Task: estimate the ML-r2SCAN meta-GGA result for the thallium magnesium fluoride Tl2MgF4 (I4/mmm).
Answer: estimated bandgap energy 4.1 eV

Q: What does ML-r2SCAN meta-GGA give for a film of La3Sc on a-SiO2 (remark: a learned potential made the glass)?
A: The rigid work of separation is 3.1 J/m².

Q: What does ML-r2SCAN meta-GGA give for the (010) surface plane of calcium zirconium oxide Ca2ZrO3 (Immm)?
A: The electron work function is 2.5 eV.

Q: What does ML-r2SCAN meta-GGA give for BaYMg2Au4 (R-3m)?
A: The estimated bandgap energy is 0.0 eV.

Task: estimate the ML-r2SCAN+rVV10 result for 1L-phosphorene supported on VSe2.
Answer: unrelaxed W_sep 0.3 J/m²

Task: estimate the ML-r2SCAN meta-GGA result for the (110) surface plane of strontium indium molybdenum oxide Sr2InMoO6 (P2221).
Answer: surface energy 1.0 J/m²

Q: What does ML-HSE06 hybrid DFT give for a titanium atom occupying an indium lattice site (Ti_In) in indium aluminum arsenide InAl2As3 (Cc) (remark: further charges may be stable)?
A: The (1−/0) acceptor level above the valence band is 1.5 eV.

Task: estimate the ML-r2SCAN meta-GGA result for intermetallic Ru5Ir4 (I4/mmm).
Answer: shear modulus μ 240 GPa